# Approximate values from a learned model for materials that may not exist (not simulated directly)

compound, space group, theory, remark, result
cesium calcium chromium fluoride CsCaCrF6, Imma, ML-r2SCAN+rVV10 and HSE06, -, static k value 6.9
Cu4MnP2S8Zn, P1, ML-r2SCANh, -, static k value 9.0
Ag-Au-Hg-Al compound Ag18AuHg3Al6, C2/m, ML-r2SCAN, -, formation energy -0.02 eV atom⁻¹
Rh-In compound Rh4In, C2/m, ML-r2SCAN, -, plasma energy ħω_p 3.85 eV
PbTiO3/KTa0.5Nb0.5O3 on SrTiO3(001), -, an ML model of a dielectric-dependent hybrid+SOC, this method failed a lab check, valence-band offset (PbTiO3 minus KTa0.5Nb0.5O3) 1.24 eV
AlCu3Ni12Sn3Au24, P4/mmm, ML-r2SCAN, -, electrical resistivity at 300 K 13.8 μΩ cm
interface of Zn0.5Hg0.5Se with Hg0.25Zn0.75S0.875Te0.125 grown on GaAs(001), -, ML-HSE06+SOC, this method failed a lab check, conduction-band offset (Hg0.25Zn0.75S0.875Te0.125 minus Hg0.5Zn0.5Se) 0.66 eV
Ba2ZnN2(001) with a ZnRh2O4(110) overlayer, -, ML-r2SCAN+rVV10, this method failed a lab check, work of interfacial separation 2.01 J/m2